Surrogate-model predictions

{"compound": "zinc-blende GaAs", "space_group": "F-43m", "system": "Sr on Ga's site next to interstitial H", "method": "ML-HSE", "binding energy of the complex for EF = Ev + Eg/2 (energy cost of separating the pair) [eV]": 0.89}
{"compound": "HfO₂ (hafnium(IV) oxide)", "space_group": "No. 29", "system": "Sn–Be complex (Sn_Hf–Beᵢ)", "method": "ML-HSE", "binding energy of the complex for (Sn_Hf–Beᵢ)⁺² from Sn_Hf⁰ + Beᵢ⁺² (energy cost of separating the pair) [eV]": 0.27}